Rough figures, taken from calculations and perturbed at random

crystal	system	theory	remark	transition level above valence band (+2/+1) [eV]
bixbyite In2O3	single Mg atom replacing In next to Al substituting for In	approximate HSE06	the host may rearrange around Al_In–Mg_In(+1); the host may rearrange around Al_In–Mg_In(+2)	-0.09